Machine-learning estimates for materials that may not exist (not simulated directly):

Within ML-r2SCAN+rVV10, trigonal Al<sub>2</sub>La<sub>3</sub>Si<sub>2</sub>Te<sub>9</sub>As<sub>9</sub> [#147] is found to have a valence-band hole effective mass of 0.96 m₀.
amorphous Mg53Co28Ga10Si9 oxide was studied in ML-r2SCAN with HSE06's shift (remark: a learned potential made the glass; this method failed a lab check), where its estimated Tauc optical gap equals 4.08 eV.
Within ML-r²SCAN, Zr5Ga3 [Imm2] is found to have a modulus of rigidity (G) of 62 GPa.
Within ML-r2SCAN with HSE06's shift, melt-quenched amorphous Te<sub>0.54</sub>Ge<sub>0.32</sub>Nb<sub>0.14</sub> (remark: a learned potential made the glass; this method failed a lab check) is found to have an estimated Tauc optical gap of 0.72 eV.
Ba3Ir on amorphous HfO2 was studied in ML-r²SCAN (remark: a learned potential made the glass; this method failed a lab check), where its eWF equals 3.24 eV.
Sc8Mg11HfSrSi15 [#166] was studied in ML-r²SCAN, where its modulus of rigidity (G) equals 48.9 GPa.
Within ML-r²SCAN, a dilute Mn dopant in bct indium is found to have a solution energy relative to the elemental solute of 0.41 eV.
Within ML-r²SCAN, tetragonal Pt<sub>9</sub>V<sub>2</sub>Mg [#123] is found to have a Drude plasma frequency of 3.63 eV.
An Al atom occupying a Zn lattice site in orthorhombic ZnY<sub>2</sub>S<sub>4</sub> [#62] (at the chemical potential limit most favorable to the defect) was studied in ML-r2SCAN with HSE06 band edges (remark: further charges may be stable), where its E<sub>form</sub> (E<sub>F</sub> at midgap) equals -0.73 eV.
A (01-12) slab of trigonal Cs<sub>2</sub>PtC<sub>4</sub>N<sub>4</sub> [#143] was studied in ML-r²SCAN, where its ionization potential equals 5.96 eV.
Within ML-r2SCAN and r2SCAN+rVV10, FrRbEr2Cd2O6 [Cmcm] is found to have a high-frequency relative permittivity of 3.79.
Within ML-r²SCAN, the (010) surface of Pd6AgZn5 [Immm] is found to have a vacuum work function of 4.55 eV.